Values estimated by a neural network for materials that may not exist:

CuI(331) surface in F-43m, cubic by ML-DFT (r2SCAN) → surface energy 0.2 J/m2
R-3m KLaS2(0001) on I-42d CuGaS2(110) by ML-r2SCAN+rVV10 with HSE06 band edges → valence offset (film less substrate) 1.6 eV
Sr-terminated SrHfO$_3$(101) covered by Co(0001) by ML-r2SCAN+rVV10 (remark: this method failed a lab check) → work of separation 1.3 J/m²
C2/m Y2Si2O7(110) on P-43m Cu3TaSe4(110) by ML-r2SCAN+rVV10 (remark: this method failed a lab check) → work of separation 0.7 J/m²
HoPd5Ge in P4/mmm by ML-DFT (r2SCAN) (remark: 4f levels left out) → predicted band gap 0.0 eV
non-crystalline 84.5ZrO$_2$–12.4TiO$_2$–3.1Nb$_2$O$_5$ (mol%) by ML-DFT (r2SCAN) (remark: a learned potential made the glass) → static dielectric constant 24
Sr$_5$MnOs$_3$O$_{16}$(112) surface in P-1, triclinic, from the bulk band edges by ML-r2SCAN+U → ionization energy 5.5 eV
Ba(NH$_3$)$_2$Br$_2$ in C2/m, monoclinic by ML-r2SCAN+rVV10 → predicted band gap 4.8 eV
ThB in C222$_1$, orthorhombic by ML-DFT (r2SCAN) → energy of formation -0.3 eV/atom
Sr$_3$YFe$_2$O$_8$ in P1, triclinic by ML-hybrid DFT (HSE06) → electronic permittivity 6.1
glassy Al–Mg–O–N (28.3 at.% Al, 15.9 at.% Mg, 50.8 at.% O and 5 at.% N) by ML-r2SCAN+rVV10 (remark: a learned potential made the glass) → Young's modulus 144 GPa
BaCo2O4 in I41/amd, Ba and Co on each other's sites, charge: 0 by ML-r2SCAN+U → energy to exchange two nearby atoms 5.1 eV
C$_{18}$H$_{12}$O$_4$S$_4$(100) surface in P-1, triclinic by an ML model of the study of adsorption in HSE06 (starting from r2SCAN's structures) → adsorption energy of F by HSE06 0.6 eV
Pb$_3$SI$_3$Br(100) surface in P2$_1$/m, monoclinic, from the bulk band edges by ML-hybrid DFT (HSE06) → ionization energy 6.6 eV
ordered Al$_{0.25}$Ga$_{0.75}$(211) surface in Pm-3m, cubic by ML-DFT (r2SCAN) → work function 4.2 eV
Ti3GeO8 in C222, F on O's site by ML-hybrid DFT (HSE06) (remark: further charges may be stable) → transition level above valence band (+1/0) 3.8 eV
tetragonal InGaAs$_2$(112) [zincblende (110)]/hexagonal BeO(0001)A stack by ML-r2SCAN+rVV10 (remark: this method failed a lab check) → work of separation 0.8 J/m²
Ba$_6$Sc$_2$Al$_4$O$_{15}$ in Cc, monoclinic by ML-r2SCAN+U and HSE06 → static permittivity 18
I4/mmm Ba2SnO4(001) on R-3m La2GeI2(0001) by ML-r2SCAN+rVV10 (remark: this method failed a lab check) → work of separation 0.3 J/m²
SrScZn$_2$ in Pm, monoclinic by ML-DFT (r2SCAN) → plasma frequency 3.2 eV
Cs$_2$Cu$_5$PdSe$_5$ in Cm, monoclinic by ML-DFT (r2SCAN) → bulk modulus 36 GPa
AlGaSb (Al fraction 0.5625)/InAlSb (In fraction 0.5) heterostructure, (001) orientation, at the in-plane lattice constant of In$_{0.125}$Al$_{0.875}$Sb by ML-HSE06 + SOC (remark: this method failed a lab check) → electron barrier from the first layer into the second 0.0 eV
non-crystalline S$_{64}$Te$_{36}$ by an ML model of a learned potential → density 3.8 g/cm³
Co4Be2GeSi in Cmmm by ML-DFT (r2SCAN) → shear modulus 121 GPa